Surrogate-model predictions

ML-estimated r²SCAN+rVV10 gives an YP(100) [Fm-3m]/Ba2ZnN2(110) [I4/mmm] stack (remark: this method failed a lab check: work of separation) a separation work of 1 J/m^2. ML-estimated r²SCAN+rVV10 gives a NiGe(101) [Pnma]/AuSn4(001) [Ccce] stack a separation work of 1.6 J/m^2. ML-estimated r²SCAN+rVV10 predicts that Immm Nb3B4(001) on P-43m Cu3TaTe4(110) (remark: this method failed a lab check: work of separation) has a separation work of 2.2 J/m^2. ML-estimated r²SCAN+rVV10 gives a SrTe(100) [Fm-3m]/Gd3NbO7(010) [Cmcm] stack a separation work of 0.6 J/m^2. ML-estimated r²SCAN+rVV10 predicts that an IrSi(010) [Pnma]/Co2Al9(101) [P2_1/c] stack has a separation work of 3.7 J/m^2. ML-estimated r²SCAN+rVV10 predicts that a Ni(111) [Fm-3m]/C(111) [Fd-3m] stack (remark: this method failed a lab check: work of separation) has a separation work of 5.2 J/m^2. ML-estimated r²SCAN+rVV10 predicts that P63/mmc Ti(0001) on Fd-3m YRh2(111) has a separation work of 3.8 J/m^2. ML-estimated r²SCAN+rVV10 predicts that a CuSe2(010) [Pnnm]/Ru5Si3(010) [Pbam] stack has a separation work of 2.2 J/m^2. ML-estimated r²SCAN+rVV10 gives a PtSe2(0001) [P-3m1]/Hf2Si(101) [I4/mcm] stack a separation work of 1.8 J/m^2. ML-estimated r²SCAN+rVV10 gives a MnPd(001) [P4/mmm]/MgPd(100) [Pm-3m] stack a separation work of 3.2 J/m^2. ML-estimated r²SCAN+rVV10 gives a SrPd2(110) [Fd-3m]/TiSi2(021) [Cmcm] stack a separation work of 3.2 J/m^2. ML-estimated r²SCAN+rVV10 predicts that a Mg(0001) [P6_3/mmc]/Ta4N5(100) [I4/m] stack has a separation work of 2 J/m^2.